Within ML-r²SCAN, TlSr2TaO6 (space group P21/c, No. 14) is found to have a volume of 14.0 Å³ per atom.

Rb2La5In2Te6 (space group P-3m1) was studied in ML-r²SCAN+rVV10, where its density equals 5.56 g/cm³.